Source of all values: a machine-learned model estimating the named method's output, not calculations or measurements. Some random noise has been added.

The ML-predicted HSE06 prediction for the neutral-pair binding energy of the O_i defect next to S at a site normally held by O in wurtzite ZnO is about 0.5 eV.
The ML-predicted r2SCAN+rVV10 prediction for the separation energy per unit area (after relaxation, impurity kept on the side that minimizes the energy) of Sb(0001) on X1 oxyorthosilicate-type La2SiO5(100) with Ti at 13.3 atoms per nm² between them (remark: this method failed a lab check: a work of adhesion's change between two substrates) is 0.45 J/m².
With exchange and correlation described by ML-predicted HSE06, the pairing energy (isolated neutral defects minus neutral pair, positive if bound) for one Ti atom in an interstitial position and the Al_i defect on neighbouring sites in BAs is 1.3 eV.
For a system consisting of one vanadium atom in an interstitial position at the interface that SiGe(001) forms with MnSi (remark: an idealized interface), the ML-predicted r2SCAN segregation energy per atom (most stable interface position minus a position inside the semiconductor) is about -2.3 eV.
The entry for the nearest-neighbour pair of an extra Al atom between lattice sites and P substituting for O in tetragonal SrTiO3 (remark: all defects neutral) records the ML-predicted HSE06 pair binding energy as about 3.6 eV.
System: Ba(110)/Zr-ended ZrB2(0001) (aluminium diboride structure) with F at a coverage of 1.83 ML between film and substrate (remark: this method has passed no lab check, and failed one on pairs that react); functional: ML-predicted r2SCAN+rVV10; work of separation (relaxed separated slabs minus the joined interface, per unit area, with the impurity on its preferred side): 1.3 J/m².
With ML-predicted r2SCAN, the segregation energy (best interface site versus semiconductor bulk, negative values favour pile-up) for a substitutional In atom at the interface of ScGa3 on Ge(110) (remark: an idealized interface) is -1.0 eV.
Turning to an overlayer of Co(0001) on WO3(001) (monoclinic tungsten trioxide structure) with 3.7e14 atoms/cm² of F at the buried interface (remark: this method failed a lab check: a work of adhesion's change between two substrates), the ML-predicted r2SCAN+rVV10 interfacial work of separation amounts to about 1.1 J/m².
The ML-predicted r2SCAN+rVV10 data give the work of separation (relaxed, with the impurity staying on whichever surface gives the lower energy) for W(110) in contact with C-ended ζ-Fe2N-type W2C(110) across an interface containing N at a dose of 4.4e14 cm^-2 (remark: this method has passed no lab check, and failed one on pairs that react) as about 3.25 J/m².
The bulk-to-interface segregation energy that ML-predicted r2SCAN assigns to one S atom in place of a host Si atom in the interfacial region of amorphous Zr0.6Tm0.4O1.54N0.17/Si(001) (remark: an idealized interface; a learned potential made the glass) is -2.0 eV.
